A fitted model's guesses for materials that may not exist (not first-principles results).

| crystal | space group | system | method | result |
|---|---|---|---|---|
| AlGe2N3 | Pnma, no. 62 | - | ML-DFT-r2SCAN | cohesive energy Ec 4.8 eV per atom |
| ordered Sc2Mg1.5Zn1.5AgAs4 | P3m1, no. 156 | neutral V_Sc center | ML-DFT-r2SCAN | vacancy-induced change in total magnetic moment 0.00 μB |
| LiPbRhF6 | P-31c | at 300 K | ML-DFT-r2SCAN | lattice thermal conductivity 1.7 W m⁻¹ K⁻¹ |
| NaAlH3BP2O10 | C2/c | - | ML-DFT-r2SCAN | longitudinal sound velocity vL 7.3 km/s |
| CuSbTe2 | Pnma, no. 62 | - | ML-r2SCAN+rVV10 and r2SCAN | electron Fröhlich coupling constant 0.34 |
| Cu7Ni5 | C2/m | - | ML-DFT-r2SCAN | imaginary part of the interband dielectric function at 3 eV 10 |
| Y2SiO5(10-1)/tetragonal BaTiO3(210) interface | - | - | ML-r2SCAN+rVV10 with HSE06 band edges | conduction band lineup (Y2SiO5 measured from BaTiO3) 2.4 eV |
| lutetium scandium gallium oxide (LuScGa2O6) | Cc, no. 9 | - | ML-DFT-r2SCAN | electron Fröhlich coupling constant 1.6 |
| Zr3SrCS5 | Pnma, no. 62 | - | ML-r2SCAN+rVV10 | energy offset between the first and second valence bands 0.00 eV |
| K3ScCl6 | P21/c | - | ML-r2SCAN+rVV10 shifted to the HSE06 gap | optical constant n at 589 nm 1.7 |
| ScMgZn4Ga2 intermetallic | P4/mmm, no. 123 | - | ML-DFT-r2SCAN | calculated density 6.0 g/cc |
| Sn2O9P2 | Cmce, no. 64 | - | ML-r2SCAN+SOC | valence-band spin-splitting constant 0.000 eV Å |